Estimates, from a fitted model

Columns: ML-estimated band gap E_g [eV]; ML-estimated bulk modulus [GPa]; ML-estimated mean atomic volume [Å³]
Gd(GaS2)3 | 2.80, 56, 21.5
La4W3O12 | 0.72, 147, 13.30
Li2Cd3S4O12 | 4.97, 40.1, 13.86
ErNi0.384Cu0.576Sb | 0.21, 86, 21.5
Ti0.9977Y0.0023O2 | 3.18, 210, 10.65
Co5Ge2O7 | 2.53, 155, 10.64
Sr2ZnGe2S0.14O6.86 | 4.77, 88, 15.12
orthorhombic MgAl2Te4 (Pnma, no. 62) | 2.38, 33.4, 30.6
Cs4SnSe4 | 2.45, 14.0, 41.3
Ni2GeH2O5 | 3.57, 101, 9.20
triclinic Ba2Sc2Fe4O11 (P-1, no. 2) | 1.77, 132, 12.56
Zn0.9Fe0.1O | 3.26, 142, 11.93
Mg0.1Fe0.9AgSe2 | 0.44, 42.8, 23.3
Mg2.94Ba0.06N2 | 2.93, 120, 12.42
CaZr2(PO5)2 | 5.70, 115, 12.74
H3AuNCl3 | 2.87, 12.0, 16.79
Nd0.15Ce0.85ClO | 2.95, 82, 19.11
tetragonal AuBiSCl4 (I-4, no. 82) | 2.26, 17.2, 27.3
rhombohedral Co0.99Ta0.01O (R-3m, no. 166) | 2.91, 175, 9.65
Gd0.98Eu0.0091Sm0.0009Tb0.01AlO3 | 7.10, 198, 10.45
NbWO4 | 0.85, 228, 11.46
In2Te0.3Se2.7 | 1.56, 27.6, 29.7
Bi1.7Sb0.3Te2S | 0.26, 40.3, 31.1
RbNaMg0.97Cu0.03P2O7 | 4.79, 51, 13.48
TlGaAlS4 | 2.99, 28.0, 24.7
K5HMo2N4 | 1.72, 35.0, 20.0
CsTmSiO4 | 6.56, 80, 15.70
Fe1.06Ba0.05Te | 0.44, 31.3, 22.2
Sn0.15S0.2Pb0.8Se0.85 | 0.32, 45.6, 28.0
SbCl4.95Br0.05 | 2.91, 7.8, 31.6
CaV2GeO8 | 2.94, 91, 12.53
Na2GaBSe4 | 2.72, 27.9, 23.7